ML-r²SCAN predicts that glassy WO3–La2O3–P2O5 (71 mol% WO3, 14.8 mol% La2O3, 14.2 mol% P2O5) (remark: a learned potential made the glass) has a DC dielectric constant of 10.1.
ML-r²SCAN gives trigonal BaZn3(AlO3)2F2 in P-3, no. 147 a hole effective mass of 3.9 m₀.
ML-r²SCAN predicts that the (100) surface of Na2W4O13 in P-1 has a valence band maximum below the vacuum level of 7.07 eV.
ML-r²SCAN gives orthorhombic Sc4AuC2 in Cmcm, no. 63 a K0 of 115 GPa.
ML-r²SCAN gives an Au3Zn contact to InAs(100) an interfacial energy γ of 0.52 J/m².
ML-r²SCAN predicts that the (100) surface plane of tetragonal Pt2In3Zn in P4/nmm, no. 129 has an electron work function of 4.31 eV.
ML-r²SCAN+U predicts that orthorhombic Y2FeTeO7 in Imma, no. 74 (T/K = 300) has an isotope-pure lattice thermal conductivity (LTC) of 3.3 W/(m·K).
ML-r²SCAN predicts that K3Nd(AsO4)2 in P21/m has a hole effective mass of 11.0 m₀.